Estimates, from a fitted model

We study Be0.11Zn0.89Se, whose ML-estimated highest phonon frequency is 59.2 meV.
LuH3O3 / ML-estimated highest zone-center phonon frequency / 5239 cm^-1
The ML-estimated highest zone-centre phonon frequency of K3GaSiO5 is 962 cm-1 at ambient temperature.
As discussed, the ML-estimated maximum zone-centre phonon frequency of AsN0.0396C0.9504 is 1200 cm⁻¹.